These calculated values have been blurred a little, so none is exact.

Note on the Cu<sub>i</sub>-C<sub>Si</sub> complex in c-elemental silicon: E<sub>b</sub> (C<sub>Si</sub><sup>0</sup> + Cu<sub>i</sub><sup>+</sup> → (C<sub>Si</sub>–Cu<sub>i</sub>)<sup>+</sup>, positive = bound) with approximate HSE is -0.3 eV.
The approximate HSE number for the E<sub>b</sub> (neutral defects, positive = bound) of the Sn<sub>Ga</sub>-In<sub>Ga</sub> complex in monoclinic gallium sesquioxide is about -0.7 eV.
Q: What is the approximate HSE E<sub>b</sub> (neutral defects, positive = bound) for the H<sub>i</sub>-H<sub>i</sub> complex in theta-aluminum(III) oxide (C2/m)? A: 3.24 eV.
Next is the B-doped a-Ti<sub>0.33</sub>(Si,Ge)0.67/Si<sub>0.5</sub>Ge<sub>0.5</sub> contact (sample 2, dopant on Ge site 3 in plane 1, next to 1 Ti, 2 Ge and 1 Si), where approximate HSE06 with spin–orbit coupling puts the segregation energy ΔE<sub>seg</sub> vs. bulk at 0.1 eV.
Here the segregation energy ΔE<sub>seg</sub> vs. bulk for substitutional B on Si site 2 (2 Ge and 2 Si neighbors) in layer 3 of the a-Ti<sub>0.62</sub>(Si,Ge)0.38/Si<sub>0.5</sub>Ge<sub>0.5</sub> interface (sample 1) is given by approximate r2SCAN (VASP, unrelaxed, k points: 4) as about 0.0 eV.
Result for Fm-3m Pd(100) on Immm RbO(011) (remark: this method failed a lab check: work of separation), approximate r2SCAN+rVV10 level, work of separation W<sub>sep</sub>: about 0.77 J/m².
For the work of separation W<sub>sep</sub> of I4/mcm CuAl<sub>2</sub>(110)/Pm-3m ScF<sub>3</sub>(100) (remark: this method failed a lab check: work of separation), approximate r2SCAN+rVV10 yields about 0.61 J/m².
For the Hf<sub>Si</sub>-C<sub>N</sub> complex in β-trisilicon tetranitride, we find the approximate r²SCAN relative energy of the most stable configuration found at 3.38 Å separation (q = -1, closest pair set to zero) to be -0.34 eV.
For diffusion of interstitial antimony in rhombohedral lanthanum aluminium oxide (R-3c, charge state +1) (remark: r2SCAN's barrier changed by -0.58 eV from the smaller supercell to the larger, so it may not be converged in the cell's size; The lowest form's or the saddle's largest moves, in the smaller cell and then in HSE06, add up to over 0.8 Å, so HSE06's value is less sure), the approximate r²SCAN three-dimensional migration energy is about 1.8 eV.
If approximate r²SCAN is used for Zn migration by the interstitial mechanism in ZrO2 (P42/nmc, tetragonal, charge +2) (remark: r2SCAN's barrier changed by +0.35 eV from the smaller supercell to the larger, so it may not be converged in the cell's size; With this defect the whole of the smaller supercell can distort from the tetragonal structure, and fall in r2SCAN by 0.3 eV; The lowest form's or the saddle's largest moves, in the smaller cell and then in HSE06, add up to over 0.8 Å, so HSE06's value is less sure), the resulting three-dimensional migration energy is about 2.0 eV.
Method: approximate r2SCAN (VASP, relaxed, force limit: 0.01); property: change in electron barrier height (ΔΦ<sub>B</sub>,n); structure: silicon contacted by amorphous Mo<sub>0.33</sub>Si<sub>0.67</sub> (sample 3) with Sn in place of Si at site 1 of plane 4 (4 neighboring Si atoms); value: -0.03 eV.
What does approximate r²SCAN give for the migration energy barrier along the [0 1 0] direction of diffusion of interstitial iron in θ-aluminum(III) oxide (C2/m, charge state +1, unpaired electrons: 3)? about 0.33 eV.
